# Learned estimates of DFT results for real and hypothetical materials

Crystal, Symmetry, Functional, Permittivity at 633 nm (ε1)
Sn2Co4InSc2Y12La6, Amm2, ML-r2SCAN, 0
IrTe2, C2/m, ML-r2SCAN, 15
ThTb6Se8, Cmmm, ML-r2SCAN, -2
Zn15Al, P-6m2, ML-r2SCAN, -23
Ca12AuZn6, Im-3, ML-r2SCAN, -10
PtAg4Ga3Zn11Tm9, P-1, ML-r2SCAN, -7
YbMgGa2, I4/mmm, ML-r2SCAN, -2
BaTa2Si2, I4/mmm, ML-r2SCAN, 8
Ca5Al15Fe2Rh3, P-4m2, ML-r2SCAN, 1
Y4MgRuIr4, P4mm, ML-r2SCAN, -7
TbCu6O8Cl, Fm-3m, ML-r²SCAN+U, 5
YGa6Co3Ni4, P1, ML-r2SCAN, -2
La4Zn3In, R-3m, ML-r2SCAN, -4
Rh3Ir2Sn5Nb5Ti5, Fm-3m, ML-r2SCAN, 13
Y3Rh2Sc7, Cmmm, ML-r2SCAN, -2
GaPd2Mg3, P4/mmm, ML-r2SCAN, -19
AuRh5Co4, P4/mmm, ML-r2SCAN, -13
PdCuCo, Cmcm, ML-r2SCAN, -11
Rh9Ru2Fe, P4/mmm, ML-r2SCAN, -32
InNi5Au, R-3m, ML-r2SCAN, -9
Mn2Ba, P63/mmc, ML-r2SCAN, -2
Ni13CuFe3, C2/m, ML-r2SCAN, -11
RhIn14YCa11, Pmm2, ML-r2SCAN, -8
Al4Sc3Pt, P4/mmm, ML-r2SCAN, -1
Fe2YB2, Fddd, ML-r2SCAN, 3
Ta3Dy4SiTe2Se3, R3m, ML-r2SCAN, 7
Hg5Ag5Zn4Ge8, P-1, ML-r2SCAN, -14
Mn6FeCo5, P-62m, ML-r2SCAN, 6
Ir8Bi3Ti, P63/mmc, ML-r2SCAN, 5
Sc4Si2C, I4/mmm, ML-r2SCAN, 5
Ru3Ni19Co14Sc3, Cmcm, ML-r2SCAN, -8
Zr4VTc5Sn3Rh3, Cm, ML-r2SCAN, 12